Estimates, from a fitted model

ML-estimated fundamental gap [eV]
Ca₂Sb₂Se₇ is 1.35
Cs₄Sn₃Pb₀.₉Ba₀.₁I₁₂ is 1.33
Nd₁.₈₃La₀.₁₇Zr₂O₇ is 4.87
ZnAl₁.₀₄Ga₀.₉₆O₄ is 5.54
Ca₀.₈₉₉₉Cd₀.₁O [P6₃mc] is 5.62
Cd₀.₂In₂.₄Ag₀.₃₆Cu₀.₀₄Te₄ is 0.69
Be₂TeS is 3.17
Al0.47Ga3.53Bi2O9 is 2.93
KNaSb2S4 is 1.84
Cd0.75Hg0.25Se is 0.94
NaSnPS₄ is 2.52
Pr₂CdIrO₆ is 0.68
BaGe2O5 [Pnma] is 4.57
SnPrCuS₃ is 1.56
KSrPSe₄ is 2.76
PAg(IO₄)₂ is 3.13